# Neural-network predictions for real and hypothetical materials

[ML-r2SCAN+rVV10 with HSE06 band edges] Fm-3m Co2MnSi(111) on Fm-3m Rb2SnCl6(111) (remark: this method failed a lab check): electron injection barrier = -0.01 eV
[ML-r2SCAN+rVV10 with HSE06 band edges] Fm-3m Cu(100) on P-3m1 CaMg2As2(0001) (remark: this method failed a lab check): electron injection barrier = 0.79 eV
[ML-r2SCAN+rVV10 with HSE06 band edges] film of tetragonal Sn (100) on 6H SiC (101̄0) (remark: this method failed a lab check): electron injection barrier = 1.52 eV
[ML-r2SCAN+rVV10 with HSE06 band edges] film of TaN (101̄0) [P6̄m2] on tetragonal MnO₂ (110) (remark: this method failed a lab check): electron injection barrier = 0.17 eV
[ML-r2SCAN+rVV10 with HSE06 band edges] film of tetragonal Hf₃Si₂ (110) on ZnAs₄ (100) [P4₁2₁2] (remark: this method failed a lab check): electron injection barrier = 0.73 eV
[ML-r2SCAN+rVV10 with HSE06 band edges] film of monoclinic Pd₅B₂ (100) on rhombohedral Al₄C₃ (0001) (remark: this method failed a lab check): electron injection barrier = 1.03 eV
[ML-r2SCAN+rVV10 with HSE06 band edges] R-3m Bi3Se4(0001) on I-42m Cu2ZnGeSe4(001) (remark: this method failed a lab check): electron injection barrier = 0.38 eV
[ML-r2SCAN+rVV10 with HSE06 band edges] Fm-3m YB12(110) on F-43m InAs(110) (remark: this method failed a lab check): electron injection barrier = -0.40 eV
[ML-r2SCAN+rVV10 with HSE06 band edges] film of cubic AcH₂ (111) on tetragonal PbTiO₃ (100) (remark: this method failed a lab check): electron injection barrier = 0.11 eV
[ML-r2SCAN+rVV10 with HSE06 band edges] film of cubic Ta₃Al₂C (100) on monoclinic Bi₂Se₃O₁₀ (110) (remark: this method failed a lab check): electron injection barrier = 1.45 eV
[ML-r2SCAN+rVV10 with HSE06 band edges] P63/mmc Mg(10-11) on Pnma InSbS3(001) (remark: this method failed a lab check): electron injection barrier = 0.19 eV
[ML-r2SCAN+rVV10 with HSE06 band edges] film of hexagonal Mg (101̄1) on orthorhombic AlGaN₂ (100) [wurtzite (11-20)] (remark: this method failed a lab check): electron injection barrier = 1.96 eV